{"formula": "Pd3In8", "sg": "C2/m", "xc": "ML-DFT (r2SCAN)", "lowest-energy plasmon [eV]": 12}
{"formula": "Mg3Pt4B3", "sg": "I-43d", "xc": "ML-DFT (r2SCAN)", "reflectance at 550 nm [%]": 53}
{"formula": "CrRhTeO6", "sg": "P42nm", "xc": "ML-r2SCAN+U", "electron effective mass mn* (density of states) [m_0]": 1.9}
{"formula": "Mg3Sc3Sn2", "sg": "Cmcm", "xc": "ML-DFT (r2SCAN)", "imaginary part of the dielectric constant at a wavelength of 633 nm": 20}
{"formula": "Ca2MgS3", "sg": "P-3m1", "xc": "ML-DFT (r2SCAN)", "average LO phonon energy [meV]": 44}
{"formula": "Rb2UGa2Te3Pb2S6", "sg": "C2/m", "xc": "ML-r2SCAN + spin-orbit coupling", "spin-splitting coefficient αCB [eV Å]": 0.000}
{"formula": "Mn2V3Sn13Ir8", "sg": "R-3c", "xc": "ML-DFT (r2SCAN)", "elastic constant C13 [GPa]": 88}
{"formula": "C8H16Cl2S2Se", "sg": "C2/c", "xc": "ML-r2SCAN + spin-orbit coupling", "Eg (r2SCAN+SOC) [eV]": 2.6}